Machine-learning estimates for possibly hypothetical materials (not first-principles results).

When orthorhombic Al2ZrO5 (space group Cmcm) is calculated with ML-r2SCAN, the static εr is 14.8.

We ran ML-r2SCAN on Cu alloyed with P (T = 750 K) and found that its intergranular segregation free energy is -0.84 eV.

We ran ML-HSE06 on Gd_La in monoclinic LaCuSe2 (space group P21/c) (remark: further charges may be stable; 4f levels left out) and found that its E(+1/0) - E_VBM is 0.01 eV.

We ran ML-r²SCAN+rVV10 with HSE06 band edges on Mn_In in monoclinic InGa2As3 (space group Cc) (at the allowed chemical potentials that minimize its formation energy) (remark: further charges may be stable) and found that its midgap formation energy is 0.53 eV.

We ran ML-r²SCAN+rVV10 with HSE06 band edges on F-43m AlP(100) on F-43m CuI(110) and found that its barrier height for holes going from AlP to CuI is -0.73 eV.

When H_i in tetragonal BiVO4 (space group I41/a) is calculated with ML-DD-RSH-CAM (remark: further charges may be stable), the E(+1/0) - E_VBM is 1.93 eV.

When P63/mmc Ru(0001) on P-31m Nb2N(0001) is calculated with ML-r²SCAN+rVV10 (remark: this method failed a lab check), the work of interfacial separation is 6.11 J/m^2.

When the In2AsP(110)/ZrGa interface is calculated with ML-r2SCAN, the interfacial energy is -0.17 J/m^2.

We ran ML-r²SCAN+rVV10 with HSE06 band edges on the tetragonal BaAu2O4(112)/rhombohedral Ba2BiSbO6(10-14) heterointerface and found that its barrier height for holes going from BaAu2O4 to Ba2BiSbO6 is -0.67 eV.

We ran ML-RPBE on a (101)-oriented surface of tetragonal Hf2GaIrAu6 (space group P4/mmm) and found that its E_ads(N) from RPBE is -0.01 eV.

When RuAl(110) on B-terminated CuAl2-type Mo2B(001) is calculated with ML-r²SCAN+rVV10 (remark: this method failed a lab check), the work of separation (WoS) is 4.54 J/m^2.

We ran ML-r²SCAN+rVV10 on amorphous Hf83Mo17 oxide (remark: a learned potential made the glass) and found that its Young's modulus is 127 GPa.

We ran ML-HSE06 on a (012)-oriented surface of triclinic Y8Mg3Ti6B6O36 (space group P-1) (from the bulk band edges) and found that its IP is 7.92 eV.

We ran an ML model of a dielectric-dependent hybrid + SOC on SrSnO3/CaSnO3 on AgNbO3(001) (remark: this method failed a lab check) and found that its barrier height for electrons going from SrSnO3 to CaSnO3 is 0.36 eV.

When 4H-SiC covered by TaO1.82N0.45 is calculated with ML-r²SCAN with hybrid band edges (remark: a learned potential made the glass; this method failed a lab check), the conduction-edge offset (barrier for electrons) is -0.08 eV.

When a (110)-oriented surface of tetragonal HfAu2 (space group P4/nmm) is calculated with ML-r2SCAN, the work function Φ is 4.58 eV.

When Ni(001) on fluorite-type PbF2(111) is calculated with ML-r²SCAN+rVV10 (remark: this method failed a lab check), the work of separation (WoS) is 0.97 J/m^2.

We ran ML-r²SCAN+rVV10 with HSE06 band edges on Os(0001) on TiO2(101) (anatase structure) and found that its electron Schottky barrier is 0.32 eV.

When Cu2Ge3O8 (space group P4332) is calculated with ML-r²SCANh, the optical permittivity ε_opt is 3.82.

When Zr3TiS8 (space group R-3m) is calculated with ML-r²SCAN+rVV10, the formation energy per atom is -1.67 eV per atom.

We ran ML-r²SCAN with HSE06 band edges on P_Si in monoclinic SrTiSiO5 (space group C2/c) (at the allowed chemical potentials that minimize its formation energy) (remark: further charges may be stable) and found that its midgap formation energy is -1.45 eV.

We ran ML-r²SCAN+rVV10 on Cs2BaU2S7 (space group I4/mmm) and found that its formation energy per atom is -1.80 eV per atom.

We ran ML-r²SCAN+rVV10 on neutral V_S in monoclinic Cu2HgSnTe2S2 (space group C2) (μ_S at the S-rich limit) and found that its formation energy E_f is 1.55 eV.

We ran ML-HSE06 on O on Se's site in CuBSe2 (space group Pna21) (remark: further charges may be stable) and found that its E(0/−1) - E_VBM is 1.58 eV.

When the 4H-SiC(0001)/PtBi2 interface is calculated with ML-r2SCAN, the interfacial energy is 1.34 J/m^2.

We ran ML-r2SCAN on tetragonal SmRhB4 (space group I4/mmm) and found that its electrical resistivity at 300 K is 39.0 μΩ-cm.

When the ZnSe(001)/La3In interface is calculated with ML-r2SCAN, the interfacial energy is -2.92 J/m^2.

When orthorhombic Ca23MgHf4O32 (space group Cmmm) is calculated with ML-r2SCAN (remark: without LO-TO splitting), the highest-frequency Γ mode without LO–TO splitting is 612 cm⁻¹.

We ran ML-r²SCAN+D3 on glassy Te47Se29Sb14Ga10 (remark: a learned potential made the glass) and found that its predicted bandgap without tail states is 1.01 eV.

When orthorhombic Ga10Si2S19 (space group Cmc21) is calculated with ML-r2SCAN, the hole effective mass is 3.3 m₀.

When Cu alloyed with Br (T = 550 K) is calculated with ML-r2SCAN, the intergranular segregation free energy is -1.14 eV.

We ran ML-r2SCAN on a (11-20)-oriented surface of rhombohedral ordered Mg0.5Zn0.5Se (space group R3m) and found that its IP is 6.18 eV.